{"formula": "monoclinic InAl2As3", "sg": "P21/c, No. 14", "xc": "ML-r²SCAN", "mean linear thermal expansion at 300 K [ppm/K]": 5.3}
{"formula": "Zr6Ta2NbB2N7", "sg": "P63mc", "xc": "ML-r²SCAN, quasi-harmonic to first order", "mean linear thermal expansion at 300 K by r2SCAN [10⁻⁶/K]": 5.9}